Estimates, from a fitted model

# ML-estimated microhardness [gigapascals]; ML-estimated heat of formation [eV/atom]; ML-estimated thermal conductivity λ [W/(m K)]; ML-estimated bulk modulus B [GPa]; ML-estimated Debye temperature [K]
BaY2O4: 7.2 -3.7 2.62 119 430
CaCd2Al2B: 4.91 -0.21 25.2 69 330
CeAl6: 4.50 -0.31 28.6 81 410
TaFeSiRu: 10.8 -0.51 14.5 250 400
Ta2FeB: 20.1 -0.49 19.3 268 440
CuYB4: 22.0 -0.51 31.3 177 740
Ni0.0006Si2Os0.08Ru0.89Ir0.0294: 11.6 -0.49 9.6 202 560
Pd0.96Pt0.02Cr0.75In0.27Ag0.03Se0.94S0.02: 3.06 -0.52 1.53 91 200
Ni0.95Cd0.05Sb0.88As0.11Bi0.01S: 5.2 -0.39 8.6 95 300
CaZr4Cu3O12: 11.4 -2.9 2.85 190 570
NiB4: 25.8 -0.13 40.6 227 890
SrMg6FeGe4: 4.61 -0.38 1.54 59 360
Cs3Nb2O11: 1.94 -1.8 0.98 27.4 200
Nd2Pb2S7: 1.92 -1.3 0.76 57 240
ZrCuO3: 8.0 -2.6 4.22 113 450
Nb2Ga17: 3.13 -0.19 17.4 77 270
Re0.83Mo0.17: 7.1 0.01 27.8 347 360
Se0.82Nb0.099Ta0.001Al1.08: 3.30 -0.72 2.04 49.5 290
CsHg2Cl3: 0.385 -1.2 0.341 14.9 110
Sr3Er2Cl2O5 [I4/mmm]: 3.46 -3.4 2.24 79 330
Lu0.07Sc0.93MnSi: 8.2 -0.67 4.59 114 460
Hf3GeC2: 4.68 -1.0 28.4 201 440
Tm6CdIn4As4S10: 3.61 -1.4 1.45 57 230
Cd0.9Zn0.1Se: 0.95 -0.73 3.72 54 190
HoIn6Fe6 [I4/mmm]: 4.62 -0.12 8.1 98 300
ZrB6: 25.4 -0.34 47.2 191 750
BeGa2GeS6 [R3, #146]: 4.92 -0.9 2.40 46.6 340
MnIrVAgN: 5.5 -0.43 6.1 172 290
Ti0.82Y0.005Nb0.095Fe1.08 [P4/mmm, #123]: 9.1 -0.26 15.7 175 460
Ga2Pd0.75Cu0.25: 4.94 -0.42 40.7 108 280
HfTiWC3: 26.4 -0.76 16.9 285 610
CrLuFeAlNi: 6.4 -0.32 7.5 116 320